Y2Ni2Pd (Immm) by ML-r2SCAN → formation energy per atom -0.54 eV per atom
Lu3Zr4Co4GeB18 (P-3m1) by ML-r2SCAN → formation energy per atom -0.74 eV per atom
Mg17Ni18RhO36 (I-4m2) by ML-r2SCAN+U → formation energy per atom -2.08 eV per atom
Bi6Te8Pd3Se (I4) by ML-r2SCAN+rVV10 → formation energy per atom -0.25 eV per atom